Estimated by a model fitted to DFT

| Formula | Space group | System | Method | Remark | (0/-) CTL above the VBM [eV] |
|---|---|---|---|---|---|
| monoclinic ZrO$_{2}$ | P2$_{1}$/c | Cl–In complex ($\mathrm{Cl_{O}}$–$\mathrm{In_{Zr}}$) | ML-HSE06 | shallow levels aren't counted | 4.94 |